formula  space group  method  estimated band gap [eV]
Cr2Rh2H  Cmce, no. 64  ML-r2SCAN  0.0